# Surrogate-model predictions for possibly hypothetical materials

Formula & Symmetry & Case & Method & Remark & Result \\
\hline
Mg11Zr3Sc2O20 & P222, orthorhombic & - & ML-DFT (r2SCAN) & - & hole effective mass mh* 3.2 mₑ \\
SrMgSe2 & I-42d, tetragonal & (110) surface plane, from the bulk band edges & ML-hybrid DFT (HSE06) & - & ionisation energy 5.5 eV \\
Ti5SnN & C2/m, monoclinic & - & ML-DFT (r2SCAN) & - & unscreened plasma frequency 2.0 eV \\
amorphous Co44Fe34B20Hf2 & - & - & ML-DFT (r2SCAN) & a learned potential made the glass & mass density (ρ) 8.2 g/cm3 \\
ScPd3/GaAs(110) contact & - & - & ML-DFT (r2SCAN) & - & γ_int 0.4 J m⁻² \\
Mg5BiP6Pd4Rh7 & Im-3m, cubic & - & ML-DFT (r2SCAN) & - & electrical resistivity at 300 K 50 uOhm cm \\
Ti2Mn2Cr2O9 & Pm, monoclinic & - & ML-DFT (r2SCAN) & - & estimated band gap Eg 1.0 eV \\
BiTaOF6 & Aem2, orthorhombic & F-on-O antisite defect & ML-r2SCAN with HSE06 band edges & further charges may be stable & acceptor ionization energy (0/−) 4.7 eV \\
Al2Ga2AgBTe8 & C2 & - & ML-r2SCAN+rVV10 & without LO-TO splitting & maximum zone-center phonon frequency (no LO-TO splitting) 517 cm⁻¹ \\
P21212 Pd7Se4(110) on P63mc CdS(11-20) & - & - & ML-r2SCAN+rVV10 with HSE06 band edges & this method failed a lab check & n-type SBH 0.5 eV \\
MnGa2 & Fd-3m, cubic & (100) surface plane & ML-DFT (r2SCAN) & - & surface formation energy 1.0 J m⁻² \\
GaYF6 & Fm-3m, cubic & (211) surface plane & ML-DFT (r2SCAN) & - & ionisation energy 9.0 eV \\
AuGeAs & C2, monoclinic & interstitial H atom, Δμ at the growth limit of lowest defect ΔHf & ML-r2SCAN with HSE06 band edges & further charges may be stable & defect formation energy E^f for a mid-gap Fermi level 1.5 eV \\
Ba2Sr2CaYAg2 & P1 & - & ML-DFT (r2SCAN) & - & formation energy from the elements -0.1 eV per atom \\
Cr & Im-3m, cubic & dilute Mn dopant & ML-DFT (r2SCAN) & - & E_sol relative to the pure solute element 0.3 eV \\
bcc W(100)/monoclinic Li3TaO4(001) & - & - & ML-r2SCAN+rVV10 with HSE06 band edges & this method failed a lab check & n-type SBH 1.7 eV \\
LuGeS3 & R-3, rhombohedral & neutral vacant Ge site, Ge-rich & ML-r2SCAN+rVV10 & - & formation energy E_f 2.6 eV \\
Rh5AgSn2 & Pbam, orthorhombic & - & ML-DFT (r2SCAN) & - & elastic shear modulus 76 GPa \\
C11H18O3 & P2_1, monoclinic & C-on-H antisite defect & ML-r2SCAN with HSE06 band edges & further charges may be stable & acceptor ionization energy (0/−) 4.0 eV \\
InAs & F-43m & Rh on As's site & ML-r2SCAN+rVV10 with HSE06 band edges & further charges may be stable & acceptor ionization energy (0/−) 0.4 eV \\
S-doped Ni at 850 K & - & - & ML-DFT (r2SCAN) & - & grain-boundary segregation free energy ΔG_seg -1.2 eV \\
hexagonal Ti5Si3(0001)/cubic NaBr(110) & - & - & ML-r2SCAN+rVV10 with HSE06 band edges & this method failed a lab check & n-type SBH 0.7 eV \\
C & P6_3/mmc, hexagonal & dilute substitutional B dopant & ML-r2SCAN+rVV10 & - & E_sol relative to the pure solute element 1.0 eV \\
Cu2MgSiSSe3 & P4/mmm, tetragonal & - & ML-DD-r2SCANH with spin-orbit coupling & - & estimated band gap Eg 2.1 eV \\